# Neural-network predictions for possibly hypothetical materials (not calculations)

AlAs3In2Sn6 [C222], (001) facet
functional: ML-r²SCAN+rVV10
surface energy σ: 0.69 J/m^2

Ba3CaGeN4 [Cc], (010) facet, from the bulk band edges
functional: ML-HSE06
E_vac − E_VBM: 2.27 eV